Estimates for ideal, clean interfaces

Calculations on the interface between Pt(001) and Sc$_{2}$Si$_{2}$O$_{7}$(110) with surrogate r2SCAN+rVV10 (remark: this method failed a lab check: a work of adhesion's change between two substrates) yield a work of separation of 0.95 J/m².